## CaYPt4P4 (P4/mmm)
ML-r2SCAN results
rms Fermi velocity: 6.09 ×10⁵ m/s

## Sr2BeAg3 (Fmmm)
ML-r2SCAN results
rms Fermi velocity: 6.60 ×10⁵ m/s

## trigonal La₈BiPd₂Pb (P3̄m1)
ML-r2SCAN results
rms Fermi velocity: 2.45 ×10⁵ m/s

## hexagonal Sr₆Co₃Si₃Ge (P6₃/mmc)
ML-r2SCAN results
rms Fermi velocity: 2.80 ×10⁵ m/s